Output of a DFT surrogate for real and hypothetical materials.

1. PbHgTe (100) (No. 61): ML-DFT (r2SCAN) IP 4.5 eV
2. TiSi2N4 (10-14) (No. 164): ML-DFT (r2SCAN) IP 5.7 eV
3. Cs2VI5 (010) (No. 42): ML-r2SCAN+U+rVV10 IP 5.7 eV
4. Ac2V3O9 (010) (No. 9): ML-DFT (r2SCAN) IP 3.9 eV
5. Mg4HfN4 (021) (No. 63): ML-DFT (r2SCAN) IP 3.8 eV
6. Zn5TeS4 (210) (No. 82): ML-r2SCAN+rVV10 IP 6.1 eV
7. As2Se2S (C2/m), (100) surface: ML-r2SCAN+rVV10 IP 5.4 eV
8. BeAl4As4Se (11-20) (No. 146): ML-r2SCAN+rVV10 IP 5.7 eV
9. Ca15P6N4 (12-32) (No. 148): ML-DFT (r2SCAN) IP 2.8 eV
10. NaLiBiSbSe4 (100) (No. 10): ML-r2SCAN+rVV10 IP 4.9 eV
11. Sm3GaS6 (130) (No. 36): ML-DFT (r2SCAN) (remark: 4f levels left out) IP 5.5 eV
12. SeS3 (010) (No. 62): ML-DFT (r2SCAN) IP 5.9 eV
13. K2NdScS4 (P2/c), (121) surface: ML-r2SCAN+rVV10 (remark: 4f levels left out) IP 4.9 eV
14. CaMn(AsO4)2 (11-2) (No. 12): ML-r2SCAN+U IP 7.7 eV
15. cubic double perovskite Ba2ZnWO6 (110): ML-DFT (r2SCAN) IP 5.8 eV
16. Na2ZnTiS4 (100) (No. 82): ML-DFT (r2SCAN) IP 6.3 eV
17. NaSmS2 (I41/amd), (100) surface: ML-DFT (r2SCAN) (remark: 4f levels left out) IP 5.3 eV
18. BiCu2SbS4 (11-1) (No. 14): ML-r2SCAN+rVV10 IP 4.8 eV
19. BeGaBSe4 (100) (No. 82): ML-r2SCAN+rVV10 IP 5.9 eV
20. AgTaO3 (210) (No. 26): ML-DFT (r2SCAN) IP 6.3 eV
21. K2MgZrO4 (111) (No. 10): ML-DFT (r2SCAN) IP 4.0 eV
22. NiNbPO6 (100) (No. 12): ML-DFT (r2SCAN) IP 7.8 eV
23. NaZn2InTe4 (102) (No. 121): ML-DFT (r2SCAN) IP 5.4 eV
24. ZnIn2GeP4 (102) (No. 121): ML-r2SCAN+rVV10 IP 5.5 eV